Values estimated by a neural network for possibly hypothetical materials (not calculations).

formula & space group & system & functional & remark & result \\
\hline
C26H28VN2O10 & P-1, #2 & - & ML-r2SCAN+rVV10 & - & splitting between the lowest CB and the next like-spin CB 0.12 eV \\
As2Si3O9 & P6_3/m, #176 & for T = 300 K & ML-r2SCAN+rVV10 & - & median velocity of the phonons responsible for heat conduction 2.80 km s⁻¹ \\
MgSiAs2 & I-42d, #122 & point defect V_{As} & ML-DD-RSH-CAM & further charges may be stable & (1+/0) level's depth below the conduction band minimum 1.19 eV \\
Sr13As4Pt2N4 & C2/m, #12 & - & ML-r2SCAN+rVV10 & - & predicted SOC-corrected band gap 0.02 eV \\
Mg3P4 & Fdd2, #43 & - & ML-r2SCAN+rVV10 and r2SCAN & - & maximum shear piezoelectric coefficient d 4.7 pC/N \\
YGa2Sn2 & Cmcm, #63 & - & ML-r2SCAN & - & r.m.s. Fermi speed 8.0 ×10⁵ m/s \\
amorphous Mg65C14H16O5 at 2.481 g/cm³ & - & - & ML-r2SCAN+rVV10 & a learned potential made the glass & bond length averaged over all bonds 2.365 Å \\
Ba2MgSiB2O8 & P4bm, #100 & - & ML-r2SCAN shifted to the HSE06 gap & - & no(589 nm) 1.75 \\